SrGa$_2$Sb$_2$O$_7$ in R32, rhombohedral | ML-r2SCAN | conduction-band effective mass parallel to the ab plane: 0.9 m_0
Ba$_2$LaCu$_2$TaO$_8$ in P4/mmm, tetragonal | ML-r2SCAN | conduction-band effective mass parallel to the ab plane: 0.5 m_0
Ca$_2$HfTi$_3$In$_2$CuO$_{14}$ in I$\bar{4}$m2, tetragonal | ML-r2SCAN | conduction-band effective mass parallel to the ab plane: 3 m_0
YAcN$_2$ in R$\bar{3}$m, rhombohedral | ML-r2SCAN | conduction-band effective mass parallel to the ab plane: 0.24 m_0